Surrogate-model predictions

formula & method & remark & work of separation [J m-2] \\
\hline
Ni$_{3}$Si(100) (Pm$\bar{3}$m) grown on TiS$_{3}$(001) (P2$_{1}$/m) & ML-r2SCAN+rVV10 & this method failed a lab check: work of separation & 2.5 \\
Nb$_{2}$GaC(10$\bar{1}$0) (P6$_{3}$/mmc) grown on TmNiSb(110) (F$\bar{4}$3m) & ML-r2SCAN+rVV10 & this method failed a lab check: work of separation & 1.92 \\
Ag(110) (Fm$\bar{3}$m) grown on Nd$_{2}$O$_{2}$Se(0001) (P$\bar{3}$m1) & ML-r2SCAN+rVV10 & this method failed a lab check: work of separation & 0.86 \\
Pm-3m MgAg(110) on Fm-3m NiSi2(111) & ML-r2SCAN+rVV10 & - & 2.03 \\
Ba$_{2}$ZnN$_{2}$(001) (I4/mmm) grown on Cs$_{2}$O(10$\bar{1}$4) (R$\bar{3}$m) & ML-r2SCAN+rVV10 & - & 0.82 \\
NbSe$_{2}$(0001) (P6$_{3}$/mmc) grown on Gd$_{2}$BiO$_{2}$(101) (I4/mmm) & ML-r2SCAN+rVV10 & - & 1.11 \\
CdSnAs$_{2}$(110) (I$\bar{4}$2d) grown on SrBiO$_{3}$(010) (P2$_{1}$/c) & ML-r2SCAN+rVV10 & - & 1.46 \\
Rh$_{2}$P(111) (Fm$\bar{3}$m) grown on Ni$_{2}$In$_{3}$(10$\bar{1}$0) (P$\bar{3}$m1) & ML-r2SCAN+rVV10 & - & 2.56 \\